| compound | space group | theory | result |
|---|---|---|---|
| rhombohedral ZrTiZn16Sb | R3m | ML-r²SCAN | resistivity–mean free path product along the best axis 21.8 ×10⁻¹⁶ Ω m² |
| orthorhombic Ca2MnRhAu4 | Amm2 | ML-r²SCAN | relative change in magnetic moment per unit volumetric strain, (dM/M)/(dV/V) 0.22 |
| tetragonal La2Ni4P3 | I-4m2 | ML-r²SCAN | dip position in the reflection spectrum 488 nm |
| triclinic B11H10N2O5 | P-1 | ML-r2SCAN + SOC | spin splitting of the valence band 0.00 meV |
| MgZnSi2P4 | I-4 | ML-r²SCAN | hole effective mass mh* in the (001) plane 0.59 m0 |
| hexagonal CoSiSb2AsP | P-62m | ML-r²SCAN | imaginary dielectric function ε2 (interband only) at 1.25 eV 19.0 |
| orthorhombic Mg2Ir2Zn | Immm | ML-r²SCAN | largest principal plasma frequency 5.49 eV |
| CaYAg | I4mm | ML-r²SCAN | imaginary dielectric function ε2 (interband only) at 0.5 eV 51 |